Neither calculated nor measured, every value below is a machine-learned model's estimate of what the named method would find. Some random noise has been added.

The entry for the first-neighbour pair formed by W occupying one Cu site and the B_i defect in Cu2O (Pn-3m) records the ML-estimated HSE06 defect-pair binding energy (all species neutral, positive for attraction) as 2.5 eV.
The defect binding energy (pair and separate parts all uncharged, positive means bound) obtained with ML-estimated HSE06 for the defect formed when a vacancy on the Hf sublattice captures N at an interstitial site in monoclinic HfO2 is about 5.1 eV.
Next is the first-neighbour pair formed by an interstitial Na atom and the N-on-O substitution in θ-Al2O3, where ML-estimated HSE06 puts the binding energy (separated minus paired, all defects neutral) at 4.7 eV.
The ML-estimated HSE06 number for the pair binding energy (energy of the isolated neutral defects minus that of the neutral pair) of the first-neighbour pair formed by a single Pt interstitial and an extra Ni atom between lattice sites in quartz-type GeO2 is about 2.2 eV.
